formula, symmetry, system, functional, remark, (0/+1) defect level above the top of the valence band [eV]
trigonal Ba₅Pd₂O₉, P321, Cl_O, ML-hybrid DFT (HSE06), further charges may be stable, 1.51
Bi2Ti2O7, C2/m, Al on Ti's site, ML-hybrid DFT (HSE06), further charges may be stable, 0.46
cubic La₂Hf₂O₇, Fd3̄m, Sr_La, ML-DD-RSH-CAM, further charges may be stable, 1.20
orthorhombic Cu₂MgSiSe₄, Pmn2₁, Li_Mg, ML-hybrid DFT (HSE06), further charges may be stable, 0.01
Cu2MoS4, P-42m, interstitial Ir, ML-DD-RSH-CAM, further charges may be stable, 1.27
orthorhombic Sr₄AgAuO₆, Cmcm, V_O, ML-r2SCAN with HSE06 band edges, further charges may be stable, 0.97
monoclinic Bi₆ZnO₇(PO₄)₂, C2, Cr_Zn, ML-hybrid DFT (HSE06), further charges may be stable, 3.22
monoclinic Al₃O₃(BO₃), Pm, N_O, ML-hybrid DFT (HSE06), further charges may be stable, 0.44
trigonal Mg₂ZnO₃, P3̄m1, Eu_Zn, ML-r2SCAN with HSE06 band edges, further charges may be stable, 3.42
orthorhombic BiInS₃, Pnma, Hᵢ, ML-DD-RSH-CAM, further charges may be stable, 2.21
orthorhombic ZnLa₂O₄, Pnma, zinc-site vanadium, ML-hybrid DFT (HSE06), further charges may be stable, 3.71
monoclinic KV(SO₄)₂, C2/m, Cl_S, ML-hybrid DFT (HSE06), further charges may be stable, 1.59
monoclinic MgZn₇O₈, Cm, Tb_Mg, ML-DD-RSH-CAM, further charges may be stable; 4f levels left out, 4.16
monoclinic Na₇Sr₅Pa₇Te₂As₁₆, P2₁/c, As_Na, ML-DD-RSH-CAM, further charges may be stable, 0.79
orthorhombic Mg₂InSbN₄, Pmn2₁, Hᵢ, ML-r2SCAN with HSE06 band edges, further charges may be stable, 2.23
hexagonal BaO, P6₃/mmc, Cl_O, ML-DD-RSH-CAM, further charges may be stable, 4.80
trigonal Ba₃MgTa₂O₉, P3̄m1, Zn_Mg, ML-r2SCAN with HSE06 band edges, further charges may be stable, 0.72
monoclinic BeCd₂S₃, Cc, Er_Be, ML-r2SCAN+rVV10 with HSE06 band edges, further charges may be stable; 4f levels left out, 2.88
tetragonal SrS₃, P4̄2₁m, Hᵢ, ML-r2SCAN with HSE06 band edges, further charges may be stable, 0.98
monoclinic AgGaP₂S₆, P2₁, P_Ga, ML-hybrid DFT (HSE06), further charges may be stable, 0.66
tetragonal HfO₂, P4₂/mnm, Nb_Hf, ML-hybrid DFT (HSE06), further charges may be stable, 3.60
In2AsP, R3m, Ta on As's site, ML-DD-RSH-CAM, further charges may be stable, 0.46
monoclinic Rb₂WO₄, C2/m, Cl_O, ML-r2SCAN with HSE06 band edges, further charges may be stable, 3.83
monoclinic CuPt₂S₄, P2/m, Hᵢ, ML-r2SCAN with HSE06 band edges, further charges may be stable, 0.91